Estimated by a model fitted to DFT

Q: What does ML-estimated r²SCAN+rVV10 give for the cubic TiW(110) [bcc (110)]/orthorhombic Ca3SiO(100) interface (remark: this method failed a lab check: work of separation)?
A: The ideal work of separation is 1.46 J m-2.

Task: estimate the ML-estimated r²SCAN+rVV10 result for the cubic GaN(100)/tetragonal GeO2(100) interface.
Answer: ideal work of separation 3.03 J m-2

Q: What does ML-estimated r²SCAN+rVV10 give for the trigonal MgBe2N2(0001)/rhombohedral NaLuS2(0001) interface?
A: The ideal work of separation is 0.35 J m-2.

Q: What does ML-estimated r²SCAN+rVV10 give for the hexagonal NbB2(0001)/cubic SrF2(111) interface (remark: this method failed a lab check: work of separation)?
A: The ideal work of separation is 0.64 J m-2.

Task: estimate the ML-estimated r²SCAN+rVV10 result for the tetragonal Ta2Si(211)/CrB-type NiB(111) interface.
Answer: ideal work of separation 4.05 J m-2

Task: estimate the ML-estimated r²SCAN+rVV10 result for P63/mmc Cd(0001) on I4/mmm NbGa3(001).
Answer: ideal work of separation 1.88 J m-2

Task: estimate the ML-estimated r²SCAN+rVV10 result for R-3c Fe2O3(10-11) on Fm-3m BaTe(100).
Answer: ideal work of separation 1 J m-2

Task: estimate the ML-estimated r²SCAN+rVV10 result for Pca21 HfO2(100) on Fm-3m RbI(110).
Answer: ideal work of separation 0.43 J m-2

Task: estimate the ML-estimated r²SCAN+rVV10 result for the tetragonal NbAs(101)/trigonal BaZnO2(10-10) interface (remark: this method failed a lab check: work of separation).
Answer: ideal work of separation 2.07 J m-2

Q: What does ML-estimated r²SCAN+rVV10 give for Ca(001) in contact with anti-rutile-type Ti2N(101) (remark: this method has passed no lab check, and failed one on pairs that react)?
A: The ideal work of separation is 1.8 J m-2.

Task: estimate the ML-estimated r²SCAN+rVV10 result for the tetragonal ZrAl3(001)/tetragonal PdS(001) interface (remark: this method failed a lab check: work of separation).
Answer: ideal work of separation 2.73 J m-2

Task: estimate the ML-estimated r²SCAN+rVV10 result for RuAl(110) in contact with baryte-type BaSO4(100) (remark: this method failed a lab check: a work of adhesion's change between two substrates).
Answer: ideal work of separation 0.59 J m-2

Q: What does ML-estimated r²SCAN+rVV10 give for the antifluorite Na2O(110)/cubic SiC2N4(110) interface?
A: The ideal work of separation is 0.69 J m-2.

Task: estimate the ML-estimated r²SCAN+rVV10 result for the tetragonal Pt3Ge(101)/cubic ZrRh3(110) interface.
Answer: ideal work of separation 4.17 J m-2

Q: What does ML-estimated r²SCAN+rVV10 give for the hexagonal LaGa2(0001)/α-Al(100) interface?
A: The ideal work of separation is 2.15 J m-2.

Q: What does ML-estimated r²SCAN+rVV10 give for the tetragonal Ta2Se(001)/hexagonal NbB2(10-11) interface?
A: The ideal work of separation is 0.63 J m-2.

Task: estimate the ML-estimated r²SCAN+rVV10 result for Pna21 ZnGeN2(010) on R-3c Cr2O3(01-12).
Answer: ideal work of separation 3.07 J m-2

Task: estimate the ML-estimated r²SCAN+rVV10 result for I4/m Zr5Te4(100) on I4/mmm TiAl3(001).
Answer: ideal work of separation 1.26 J m-2

Q: What does ML-estimated r²SCAN+rVV10 give for Fm-3m Ag(111) on Pm-3m KMgF3(100) (remark: this method failed a lab check: work of separation)?
A: The ideal work of separation is 0.45 J m-2.

Task: estimate the ML-estimated r²SCAN+rVV10 result for the tetragonal Mo5Ge3(110)/tetragonal Ta5Si3(110) interface.
Answer: ideal work of separation 5.44 J m-2

Task: estimate the ML-estimated r²SCAN+rVV10 result for I-42d ZnSnP2(100) on Pm-3m SrTiO3(110).
Answer: ideal work of separation 0.67 J m-2

Q: What does ML-estimated r²SCAN+rVV10 give for C2/c Cu6Sn5(110) on P63/mmc Ti(0001)?
A: The ideal work of separation is 3.32 J m-2.

Q: What does ML-estimated r²SCAN+rVV10 give for Fm-3m Ac(111) on Fm-3m Co2MnSn(110)?
A: The ideal work of separation is 2.47 J m-2.

Task: estimate the ML-estimated r²SCAN+rVV10 result for I41md NbP(103) on P63/mmc Ti2GaN(0001).
Answer: ideal work of separation 4.39 J m-2

Q: What does ML-estimated r²SCAN+rVV10 give for the orthorhombic RuB2(100)/β-PbF2(111) interface (remark: this method failed a lab check: work of separation)?
A: The ideal work of separation is 1.06 J m-2.

Task: estimate the ML-estimated r²SCAN+rVV10 result for the cubic LaH2(111)/orthorhombic BaH2(001) interface (remark: this method failed a lab check: work of separation).
Answer: ideal work of separation 0.95 J m-2

Task: estimate the ML-estimated r²SCAN+rVV10 result for the 1T-PtTe2(0001)/monoclinic As2Te3(100) interface (remark: this method failed a lab check: work of separation).
Answer: ideal work of separation 0.24 J m-2

Q: What does ML-estimated r²SCAN+rVV10 give for the cubic ZrRu(100)/rhombohedral NiS(11-20) interface?
A: The ideal work of separation is 3.51 J m-2.

Q: What does ML-estimated r²SCAN+rVV10 give for the rhombohedral B13C2(01-12)/cubic CaF2(110) interface (remark: this method failed a lab check: work of separation)?
A: The ideal work of separation is 1.28 J m-2.

Q: What does ML-estimated r²SCAN+rVV10 give for the B2 ErMg(111)/hcp Os(0001) interface?
A: The ideal work of separation is 3.71 J m-2.

Q: What does ML-estimated r²SCAN+rVV10 give for the rhombohedral Ti8C5(01-15)/bcc Nb(110) interface?
A: The ideal work of separation is 3.75 J m-2.

Q: What does ML-estimated r²SCAN+rVV10 give for the TaN(11-20) (P-62m)/bcc Cs(100) interface?
A: The ideal work of separation is 1.06 J m-2.